{"compound": "YAsSe4", "space_group": "I41/acd", "method": "ML-r2SCAN + SOC", "spin splitting of the conduction band [meV]": 0}
{"compound": "rhombohedral ZnSb₂Te₄", "space_group": "R3̄, rhombohedral", "method": "ML-r2SCAN+rVV10", "frequency of the uppermost LO branch as q → 0 [1/cm]": 193}